Machine-learning estimates, not calculations

{"formula": "monoclinic hafnium oxide", "sg": "P21/c, No. 14", "case": "W_{Hf}–Li_{i} pair", "xc": "ML-estimated HSE", "binding energy (isolated defects minus complex) for (W_{Hf}–Li_{i})^{-2} from W_{Hf}^{-1} + Li_{i}^{-1} [eV]": 1.1}